Machine-learning estimates, not calculations

formula	theory	ideal work of separation [J m-2]
film of SrTa2O6(001) on RbIO3(11-20)	ML-predicted r2SCAN+rVV10	0.93
film of CoSi2(110) on Co2B(211)	ML-predicted r2SCAN+rVV10	4.35